Machine-learning estimates, not calculations

Fm-3m Tl2PtCl6(100)/P4_2/mnm MgSb2O6(100) junction
functional: surrogate r2SCAN+rVV10
work of separation: 0.25 J m-2

Pm-3n V3Sb(111)/P6_3/mmc Ti2AlN(0001) junction
functional: surrogate r2SCAN+rVV10
work of separation: 4.06 J m-2

I4/mmm Sr2ZnN2(001)/Fm-3m K2Se(111) junction
functional: surrogate r2SCAN+rVV10
work of separation: 0.35 J m-2

I4/mmm In(001)/Fm-3m NdTe(100) junction
functional: surrogate r2SCAN+rVV10
work of separation: 1 J m-2